# Predictions of a model fitted to DFT for known or invented materials

ML-r²SCAN+rVV10 run on C14H10Li2O6 (P2_1/c, No. 14) finished: ω_LO,max at Γ = 3461 cm⁻¹
ML-r²SCAN+rVV10 run on TlBa2Br5 (I4/mcm, No. 140) finished: ω_LO,max at Γ = 154 cm⁻¹
ML-r²SCAN run on Ca2UTeO8 (P2_1/c, No. 14) finished: ω_LO,max at Γ = 820 cm⁻¹
ML-r²SCAN+rVV10 run on Ga3TiF7 (P1, No. 1) finished: ω_LO,max at Γ = 650 cm⁻¹
ML-r²SCAN run on ThHf3O8 (P1, No. 1) finished: ω_LO,max at Γ = 758 cm⁻¹
ML-r²SCAN+rVV10 run on RbNaLa2Br8 (P-1, No. 2) finished: ω_LO,max at Γ = 200 cm⁻¹
ML-r²SCAN run on Li3AlMo2O6(VO4)2 (P-1, No. 2) finished: ω_LO,max at Γ = 1074 cm⁻¹
ML-r²SCAN+rVV10 run on RbMgGaSe3 (Cm, No. 8) finished: ω_LO,max at Γ = 357 cm⁻¹
ML-r²SCAN run on PdPtF6 (Cc, No. 9) finished: ω_LO,max at Γ = 624 cm⁻¹
ML-r²SCAN+rVV10 run on Be3Zn2TeSe4 (P2_1/c, No. 14) finished: ω_LO,max at Γ = 556 cm⁻¹
ML-r²SCAN+rVV10 run on Sn4SrTe5 (R-3m, No. 166) finished: ω_LO,max at Γ = 151 cm⁻¹
ML-r²SCAN+U run on Ca3Ge2O7 (Cc, No. 9) finished: ω_LO,max at Γ = 829 cm⁻¹
ML-r²SCAN run on BaGa2MnS5 (I4/mcm, No. 140) finished: ω_LO,max at Γ = 407 cm⁻¹
ML-r²SCAN+rVV10 run on Cd2TeS (P3m1, No. 156) finished: ω_LO,max at Γ = 277 cm⁻¹
ML-r²SCAN run on CsNb(PO4)2 (C2/c, No. 15) finished: ω_LO,max at Γ = 1265 cm⁻¹
ML-r²SCAN run on SrRh2Se4 (R-3m) finished: ω_LO,max at Γ = 254 cm⁻¹
ML-r²SCAN+rVV10 run on KErS2 (R-3m, No. 166) finished: ω_LO,max at Γ = 308 cm⁻¹
ML-r²SCAN+rVV10 run on K2TeBr6 (potassium hexabromotellurate(IV)) (P2_1/c, No. 14) finished: ω_LO,max at Γ = 217 cm⁻¹
ML-r²SCAN+rVV10 run on Na3PbCl5 (Pnma, No. 62) finished: ω_LO,max at Γ = 259 cm⁻¹
ML-r²SCAN run on CuHfNS (R-3m) finished: ω_LO,max at Γ = 691 cm⁻¹
ML-r²SCAN run on RhGaO2 (Pna2_1, No. 33) finished: ω_LO,max at Γ = 719 cm⁻¹
ML-r²SCAN run on SrSiS5O17 (Pnnm, No. 58) finished: ω_LO,max at Γ = 1404 cm⁻¹
ML-r²SCAN run on ZnZrN2 (Pnma) finished: ω_LO,max at Γ = 761 cm⁻¹
ML-r²SCAN run on TmCuSe2 (P2_12_12_1, No. 19) finished: ω_LO,max at Γ = 227 cm⁻¹